Neural-network predictions for real and hypothetical materials.

ML-r2SCAN meta-GGA predicts that an IrPd₃/alumina gate stack (remark: a learned potential made the glass; this method failed a lab check) has an eWF of 4.92 eV.
ML-r2SCAN meta-GGA gives monoclinic zirconium molybdate (C2/c) an optical dielectric constant calculated with r2SCAN of 4.53.
ML-r2SCAN+rVV10 predicts that NiCl₂·4H₂O (P2₁/c) has a hole mass of 7.3 mₑ.
ML-r2SCAN+rVV10 predicts that a (112)-oriented In₂NP surface (P-4m2) has an ionization energy of 5.31 eV.
ML-r2SCAN meta-GGA gives CeNbO₄ (cerium niobate) (P2₁/c) a mean linear CTE at room temperature of 7.5 ×10⁻⁶ K⁻¹.
ML-r2SCAN meta-GGA predicts that glassy Al₀.₆₂Si₀.₂₇Zr₀.₁₁O₁.₆₉ (remark: a learned potential made the glass) has a dielectric constant κ (static) of 8.2.
ML-r2SCAN+rVV10 with HSE06 band edges gives AuSn (0001)/boron subphosphide (0001), fit 2 (remark: this method failed a lab check) a Φ_Bn of 1.38 eV.
ML-r2SCAN+U gives Ta₂Ga₂GeIrO₁₂ (Pmc2₁) an incompressibility of 239 GPa.
ML-RPBE gives the (100) surface of RhIr2Se4 (C2/m) an adsorption energy of atomic oxygen at the GGA-RPBE level of 1.54 eV.
ML-HSE06 with spin–orbit coupling gives a GaAs₀.₉₃₇₅Sb₀.₀₆₂₅/Si₀.₆₅₆₂₅Ge₀.₃₄₃₇₅ heterostructure on a (001) Si substrate (remark: this method failed a lab check) a valence-band edge of GaAs₀.₉₃₇₅Sb₀.₀₆₂₅ above that of Si₀.₆₅₆₂₅Ge₀.₃₄₃₇₅ of 0.27 eV.
ML-r2SCAN meta-GGA predicts that ordered SrGa₀.₅Al₁.₅ (Pmm2) has a predicted E_gap of 0.00 eV.
ML-r2SCAN meta-GGA gives OsN2 (Pnnm) an intrinsic resistivity at 300 K of 29.2 micro-ohm cm.